According to ML-r2SCAN+U, SrCuZn2F8 (Cmmm) has an electron effective mass of 27 m_e.
According to ML-DFT (r2SCAN), Ti4Nb3 (No. 11) has a predicted band gap of 0.0 eV.
According to ML-DFT (r2SCAN), non-crystalline 69.3ZrO2·17.6La2O3·13.1Nb2O5 (remark: a learned potential made the glass) has a static dielectric constant of 24.
At the ML-DFT (r2SCAN) level, a stack with a mixed oxide of lanthanum (50%) and lutetium (50%) between amorphous SiO2 and amorphous HfO2 at a coverage of 3.6×10¹⁴ cations/cm² (remark: a learned potential made the glass; this method failed a lab check; the HfO2 is largely crystalline) shows a threshold shift of -0.45 V.
According to ML-DFT (r2SCAN), Y2PdCuGa4 (No. 38) has a plasma frequency of 3.5 eV.
According to ML-hybrid DFT (HSE06), C24H38N8O8 (P-1) has a predicted band gap of 3.9 eV.
At the ML-DFT (r2SCAN) level, Sr2Ge3O8 (C2/m) shows an electronic permittivity by r2SCAN of 3.4.
At the ML-r2SCAN+rVV10 level, monolayer PdSe2 on Zr(0001) shows a unrelaxed work of separation of 5.6 J/m².